# Approximate values from a learned model

compound	space group	case	method	remark	result
Rh3Bi2TiBr12Cl6	P-1, no. 2	-	ML-r²SCAN+U+rVV10	-	mean electron mass 8.9 electron masses
Cu3ZnScO4	I4/mmm, no. 139	-	ML-r²SCAN+U	-	shear modulus 32.4 GPa
CsNaCaFeSb2	C2/c	Fe vacancy, in the growth that favours it most	ML-r²SCAN with HSE06 band edges	further charges may be stable	formation energy with Fermi level in mid gap 0.78 eV
AuK8O3	R-3m, no. 166	-	ML-r2SCAN	-	energy of formation -0.89 eV per atom
ReRaH9	P63/mmc, no. 194	(10-10) face	ML-r2SCAN	-	ionization potential 6.59 eV
CdBa2SiTe2S2	C2, no. 5	(100) face	ML-r2SCAN	-	ionization potential 4.77 eV
Hf2Si on GaAs(110)	-	-	ML-r2SCAN	-	interface energy 0.77 J/m²
MgCO3	R-3c, no. 167	(0001) face	ML-r2SCAN	-	ionization potential 6.43 eV
Cu3Au(111) coating on C40-type TaSi2(11−21)	-	-	ML-r²SCAN+rVV10	this method failed a lab check	work of separation 3.05 J/m²
Pa2CaBa3O9	P-3m1, no. 164	-	ML-r2SCAN	-	shear modulus 55 GPa
a-Hf0.56Si0.22La0.22O1.89	-	-	ML-r2SCAN	a learned potential made the glass	static dielectric constant 16.3
InPdMg	F-43m, no. 216	(100) face	ML-RPBE	-	adsorption energy of H by RPBE 0.00 eV
Fe7Nb	P4/mmm	(001) surface	ML-r2SCAN	-	surface energy 2.35 J/m²
CoMg30CaO32	P4/mmm, no. 123	at T = 300 K	ML-r²SCAN+U	-	isotopically pure lattice thermal conductivity 30.2 W/(m K)
Cr4NiCuO8	C2/m, no. 12	(100) face, from the bulk band edges	ML-r²SCAN+U	-	ionization potential 5.04 eV
La5P4Te	Immm, no. 71	-	ML-r²SCAN+rVV10	-	estimated band gap 0.00 eV